Predictions of a model fitted to DFT for real and hypothetical materials (not calculations):

Formula; Space group; Case; Functional; Remark; Result
C₁₂H₈CuMo₃N₄O₁₁; P-1, triclinic; -; ML-HSE06; -; estimated band gap 3.36 eV
YPt₄Ge₁₂; Im-3, cubic; Ge_Pt–Pt_Ge double antisite, charge: 0; ML-r2SCAN; -; energy to exchange two nearby atoms 1.48 eV
Li (110) [Im-3m]/BeTe (110) [F-43m] junction; -; -; ML-r²SCAN+rVV10; this method failed a lab check; work of separation 1.07 J/m²
Tb3SbO7; Cmcm; (010) surface; ML-r2SCAN; -; surface energy 1.34 J/m²
bct In; -; dilute limit of Se doping; ML-r2SCAN; -; heat of solution from its element -0.08 eV
SiO₂–GeO₂–In₂O₃–ZnO glass (58.2 mol% SiO₂, 25.3 mol% GeO₂, 9.9 mol% In₂O₃, 6.6 mol% ZnO); -; -; ML-r²SCAN with HSE06's shift; "a learned potential made the glass; this method failed a lab check"; estimated Tauc gap 4.41 eV
La2Bi4H6Se3S3; C2/c; -; ML-r2SCAN; -; estimated band gap 1.59 eV
Sr (111) coating on rock salt-type NaCl (110); -; -; ML-r²SCAN+rVV10; this method failed a lab check; work of separation 0.42 J/m²
Cr/ZnS (001); -; -; ML-r2SCAN; -; interface energy 1.71 J/m²
Ba₂TcO₄; I4/mmm, tetragonal; (001) slab, from the bulk band edges; ML-HSE06; -; ionization energy 3.08 eV
LiAg₃Sn₂Pd₂F₁₆; I-42m, tetragonal; -; ML-r²SCAN and HSE06; -; static dielectric constant 6.7
junction between AlAs and Al₀.₈₁₂₅In₀.₁₈₇₅P, pseudomorphic on In₀.₂₅Ga₀.₇₅As(001); -; -; ML-HSE06 + spin-orbit coupling; this method failed a lab check; electron barrier from the first layer into the second -0.26 eV
amorphous In91Al6Ge3 oxide; -; -; ML-r2SCAN; a learned potential made the glass; static dielectric constant 15.6
HfO₂–Lu₂O₃–La₂O₃–Al₂O₃ glass (72.6 mol% HfO₂, 17.2 mol% Lu₂O₃, 5.7 mol% La₂O₃, 4.5 mol% Al₂O₃); -; -; ML-r2SCAN; a learned potential made the glass; static dielectric constant 17.8
LuNb₃O₆; P6₃/mcm, hexagonal; -; ML-r2SCAN; -; static dielectric constant 13.7
junction between Ge₀.₈₁₂₅Si₀.₁₈₇₅ and Ge₀.₅Si₀.₅, pseudomorphic on Ge(110); -; -; ML-HSE06 + spin-orbit coupling; this method failed a lab check; hole barrier from the first layer into the second 0.19 eV
LiCuIn₂Te₄; I-4, tetragonal; -; ML-r2SCAN; -; mean lattice thermal conductivity with one isotope of each element at 300 K by the Boltzmann equation in r2SCAN 5.7 W/(m K)
NbRuS₄; C2/m, monoclinic; Vac_S[0], S-rich growth conditions; ML-r²SCAN+rVV10; -; formation energy 1.70 eV
Tm₃Pt₃Ru₈; Immm, orthorhombic; (100) slab; ML-r2SCAN; -; work function 4.25 eV
Co₂Rh₃; R-3m, rhombohedral; (01-12) slab; ML-r2SCAN; -; surface energy 2.22 J/m²
BaTb₂O₄; Pnma, orthorhombic; Ba vacancy migration, ion charge: 2, path: the easiest; ML-r²SCAN on a learned potential's paths; -; migration barrier 0.72 eV
RbOH·H₂O; Cmc2₁, orthorhombic; Br_O; ML-r²SCAN with HSE06 band edges; further charges may be stable; transition level above valence band (0/-1) 4.00 eV
CuInO2; R-3m; (01-15) surface; ML-r2SCAN; -; surface energy 1.08 J/m²
AgAl/a-HfO₂ interface; -; -; ML-r2SCAN; a learned potential made the glass; unrelaxed work of separation 1.73 J/m²